Predictions of a model fitted to DFT for materials that may not exist.

According to ML-r²SCAN, V14IrC2N3 (P-6m2) has a total density of states (TDOS) at E_F of 0.60 per eV per atom.
At the ML-r²SCAN+rVV10 level, Ag2P2O5F2 (C2/c) shows a stiffness matrix element C44 of 10.6 GPa.